Values estimated by a neural network:

| formula | space group | system | theory | remark | result |
|---|---|---|---|---|---|
| orthorhombic SrAuIn<sub>4</sub>(010) surface | Cmcm | - | ML-r2SCAN meta-GGA | - | surface energy γ 0.63 J/m² |
| Ni3Sn4 on AlGaSb2(001) | - | - | ML-r2SCAN meta-GGA | - | interfacial energy σ 0.71 J/m² |
| orthorhombic Ra<sub>4</sub>GaAs<sub>2</sub>S<sub>10</sub> | Cmc2<sub>1</sub> | - | ML-HSE06 hybrid DFT | - | estimated band gap 1.50 eV |
| monoclinic C<sub>11</sub>H<sub>11</sub>ClVO<sub>5</sub>Ta | Pc | - | ML-r²SCAN+rVV10 | - | average electron effective mass 13.1 m0 |
| orthorhombic InVO<sub>4</sub>(001) covered by trigonal Ta<sub>2</sub>C(01-11) | - | - | ML-r²SCAN+rVV10 with HSE06 band edges | this method failed a lab check | barrier height Φ<sub>Bn</sub> 0.90 eV |
| Mg3Pt | P63cm | - | ML-r2SCAN meta-GGA | - | plasma frequency 4.99 eV |
| Bi6MgS10 | R-3m | - | ML-r²SCAN+rVV10 | - | average electron effective mass 0.29 m0 |
| orthorhombic Cs<sub>2</sub>Se (cesium selenide) | Fdd2 | (100) surface | ML-r²SCAN+rVV10 | - | E<sub>vac</sub> − E<sub>VBM</sub> 2.49 eV |
| Na<sub>4</sub>Ga<sub>3</sub>Ge<sub>3</sub>O<sub>12</sub>Br sodalite | - | - | ML-r2SCAN meta-GGA | - | hole eff. mass 33 m0 |
| triclinic Al<sub>8</sub>Te<sub>9</sub>S<sub>3</sub> | P-1 | pair of S_Te and Te_S antisite defects, charge: 0 | ML-r²SCAN+rVV10 | - | antisite pair formation energy (nearby sites) -0.06 eV |
| cubic Ir(100) on cubic RbF(100) | - | - | ML-r²SCAN+rVV10 | this method failed a lab check | ideal work of separation 0.44 J/m² |
| KNbVHO6 | P4mm | (110) surface | ML-r2SCAN meta-GGA | - | E<sub>vac</sub> − E<sub>VBM</sub> 6.48 eV |
| trigonal AcIn<sub>4</sub>Mo<sub>2</sub>Pt<sub>5</sub>Rh<sub>2</sub> | P-3m1 | - | ML-r2SCAN meta-GGA | - | formation energy -0.50 eV/atom |
| amorphous Hf50Si42Mg8 oxynitride with 41% N | - | - | ML-r²SCAN+rVV10 | a learned potential made the glass | Young's modulus of elasticity 147 GPa |
| monoclinic Sr<sub>3</sub>ZnGa<sub>3</sub>Pd<sub>3</sub> | C2/c | - | ML-r2SCAN meta-GGA | - | elastic shear modulus 20.5 GPa |
| hexagonal Sm<sub>3</sub>BeCrS<sub>7</sub> | P6<sub>3</sub> | - | ML-HSE06 with spin-orbit coupling where it matters, over all directions | - | average electron effective mass 2.36 m0 |
| tetragonal Y<sub>2</sub>Ni<sub>2</sub>Sn | P4/mbm | - | ML-r2SCAN meta-GGA | - | elastic shear modulus 37.7 GPa |
| I41md NbAs(103) on P63/mmc Ta4AlC3(0001) | - | - | ML-r²SCAN+rVV10 | this method failed a lab check | ideal work of separation 3.58 J/m² |
| C15H19CuN3O2 | P-1 | - | ML-r²SCAN+rVV10 | - | formation energy -0.14 eV/atom |
| Sr3MgBe4As2O13 | P21 | - | an ML model of a calculation of effective masses (r²SCAN on HSE06's structure, without spin-orbit coupling) | - | average effective mass of holes 9.6 m0 |
| hexagonal CsNdTe<sub>2</sub> | P6<sub>3</sub>/mmc | Rb-on-Cs substitution | ML-HSE06 hybrid DFT | further charges may be stable; 4f levels left out | donor level (0/+) above E<sub>v</sub> 0.01 eV |
| α-hafnium nitride bromide | - | - | ML-r²SCAN and r²SCAN+rVV10 | - | static dielectric constant ε<sub>0</sub> 14.1 |
| orthorhombic K<sub>2</sub>MgZrSe<sub>4</sub> | Pmm2 | - | ML-HSE06 hybrid DFT | - | estimated band gap 1.47 eV |
| hexagonal SrCuP(10-13) surface | P6<sub>3</sub>/mmc | - | ML-r2SCAN meta-GGA | - | surface energy γ 0.95 J/m² |